Surrogate-model predictions

P4/nmm ThOSe(001) covered by Fm-3m CrN(100)
functional: ML-predicted r²SCAN+rVV10
work of separation: 0.67 J m-2

P-3m1 MgBr2(0001) covered by I4/mmm TiAl3(101)
functional: ML-predicted r²SCAN+rVV10
remark: this method failed a lab check: work of separation
work of separation: 0.29 J m-2